These notes report only estimates from a machine-learned model of what the named methods would give, not calculations or measurements. Some random noise has been added.

For As on Ga's site next to S on Sb's site in zinc-blende GaSb (F-43m), the surrogate hybrid DFT (HSE06) binding energy of the complex (isolated defects minus complex) for neutral pair from neutral constituents is 0.9 eV.
For W-site Co next to interstitial Ti in 2H-tungsten(IV) selenide (P6_3/mmc), the Eb (energy cost of separating the pair) for neutral pair from neutral constituents expected from surrogate hybrid DFT (HSE06) is about 3.28 eV.
As for the H-Te pair (H<sub>O</sub>–Te<sub>O</sub>) in rutile GeO<sub>2</sub> (P4<sub>2</sub>/mnm), the E<sub>b</sub> (positive = bound) for neutral defects with surrogate hybrid DFT (HSE06) comes out at 0.9 eV.
[surrogate hybrid DFT (HSE06)] The binding energy (positive if they attract) (between neutral defects) for a Ge–Ti defect pair (Ge_{Zr}–Ti_{i}) in tetragonal ZrSiO4 (I41/amd) is 4.2 eV.
Density functional theory with surrogate hybrid DFT (HSE06) puts the binding energy Eb for neutral defects (> 0 is attractive) for Sb on S's site next to interstitial Ag in 2H-WS2 (P63/mmc) at about 0.5 eV.
The pair binding energy (> 0 is attractive) for neutral pair from neutral constituents for Hf on Sc's site next to interstitial Pt in cubic Sc2O3 (Ia-3), according to surrogate hybrid DFT (HSE06), is 0.5 eV.
Here the binding energy (positive if they attract) (between neutral defects) for Cu on Sr's site next to W on Sr's site in tetragonal SrTiO3 (I4/mcm) is given by surrogate hybrid DFT (HSE06) as 3.1 eV.
With exchange and correlation described by surrogate hybrid DFT (HSE06), the binding energy (positive if they attract) (between neutral defects) for the cobalt-nitrogen pair (Co_i–N_O) in rutile TiO2 is 3.1 eV.
Next is a pair made of a substitutional aluminum impurity at the zinc site and a substitutional strontium impurity at the zinc site in zincblende zinc monosulfide (F-43m), where surrogate hybrid DFT (HSE06) puts the complex binding energy for neutral pair from neutral constituents (positive if bound) at 1.15 eV.
Here the pair binding energy (energy cost of separating the pair) for neutral pair from neutral constituents for Y_W-Re_W in 2H-S2W is given by surrogate hybrid DFT (HSE06) as about 0.8 eV.
The surrogate hybrid DFT (HSE06) binding energy for neutral defects (> 0 is attractive) for a nearest-neighbor Ca_{Si}–Liᵢ pair in 4H-carborundum is 2.7 eV.
The surrogate hybrid DFT (HSE06) result for the pair binding energy for neutral pair from neutral constituents (energy released on pairing) of Ag on Si's site next to interstitial Ti in ZrSiO4 (I41/amd) is 8.7 eV.
For substitutional Ge on the Si site adjacent to substitutional C on the N site (Ge_Si–C_N) in β-trisilicon tetranitride, the binding energy (positive if they attract) (between neutral defects) expected from surrogate hybrid DFT (HSE06) is 0.5 eV.
